HoNiGa (Pnma, orthorhombic), V_Ga^{0} center, Ga-rich conditions; ML-r2SCAN; formation energy: 2.33 eV
ZrSi2N4 (Cmcm, orthorhombic), V_N^{0} center, N-rich conditions; ML-r2SCAN; formation energy: 3.09 eV
CsBa3Si4 (Pmmn, orthorhombic), V_Cs^{0} center, Cs-rich conditions; ML-r2SCAN; formation energy: 1.08 eV
Ti11N13 (Fmmm), neutral N vacancy, N-rich; ML-r2SCAN; formation energy: 2.41 eV
Sb2Te2Se (R-3m, rhombohedral), V_Te^{0} center, Te-rich conditions; ML-r²SCAN+rVV10; formation energy: 1.58 eV
CaBiNbO6 (P-31c, trigonal), V_O^{0} center, O-rich conditions; ML-r2SCAN; formation energy: 1.46 eV
CaSr4O5 (C2/m, monoclinic), V_Ca^{0} center, Ca-rich conditions; ML-r2SCAN; formation energy: 8.84 eV
Ra2ZnN2 (I4/mmm, tetragonal), V_N^{0} center, N-rich conditions; ML-r2SCAN; formation energy: 1.06 eV
Ti10Ni2Ge4C7 (Pban, orthorhombic), V_Ge^{0} center, Ge-rich conditions; ML-r2SCAN; formation energy: 1.27 eV
LiZnGe (P-6m2, hexagonal), V_Zn^{0} center, Zn-rich conditions; ML-r2SCAN; formation energy: 0.64 eV
Li3C2N (P-3m1, trigonal), V_N^{0} center, N-rich conditions; ML-r2SCAN; formation energy: 3.76 eV
Ba11Th6PbS4O36 (C2, monoclinic), V_S^{0} center, S-rich conditions; ML-r2SCAN; formation energy: 6.90 eV
Ca2Zr7O16 (R-3, rhombohedral), V_O^{0} center, O-rich conditions; ML-r2SCAN; formation energy: 6.21 eV
YIr3B (Pm-3m, cubic), V_Y^{0} center, Y-rich conditions; ML-r2SCAN; formation energy: 5.88 eV
AgGeGaTe3 (Cm, monoclinic), V_Ag^{0} center, Ag-rich conditions; ML-r2SCAN; formation energy: 0.09 eV
Li16Be3Sn8Rh21 (P-3m1), neutral Li vacancy, Li-rich; ML-r2SCAN; formation energy: 1.23 eV